A fitted model's guesses (not first-principles results)

According to ML-DFT-r2SCAN, orthorhombic intermetallic Sr₂CuPt [Amm2] has an imaginary part of the interband dielectric function at 3 eV of 8.
According to ML-DFT-r2SCAN, tetragonal Au₇AgMn₈Ta₁₆N₈ [P4/mmm] has an imaginary part of the interband dielectric function at 3 eV of 16.